Surrogate-model predictions

With ML-HSE06, we obtain for a nearest-neighbor pair of substitutional sodium on the indium sublattice and magnesium substituting for indium in zinc-blende InP (space group F-43m) a binding energy (positive if they attract) (Mg_In(-1) + Na_In(-1) → Mg_In–Na_In(-2)) of -0.11 eV.
With ML-predicted HSE06, we obtain for an Ag_Ge substitution paired with S replacing a Ge atom in Ge-I a reaction energy gain for Ag_Ge(-1) + S_Ge(+2) → Ag_Ge–S_Ge(+1) of 1.69 eV.
With ML-estimated HSE06, we obtain for the 1NN complex of an interstitial Ni atom with the V_C defect in C (space group Fd-3m) a complex binding energy, v_C(-1) + Ni_i(-1) → v_C–Ni_i(-2) of 6.01 eV.
Calculations on W on Si's site next to Zn on Zr's site in zircon (ZrSiO4) with ML-predicted HSE06 yield a binding energy (positive if they attract) (W_Si(+2) + Zn_Zr(-2) → W_Si–Zn_Zr(0)) of 1.78 eV.